Formula & Space group & Case & Method & Remark & (1+/0) thermodynamic transition level above the valence band edge [eV] \\
\hline
CaBi2HfO6 & R3 & W on Hf's site & ML-r2SCAN with HSE06 band edges & further charges may be stable & 3.03 \\
O2Si & C2/c & Bi replacing Si & ML-DD-RSH-CAM & further charges may be stable & 4.92 \\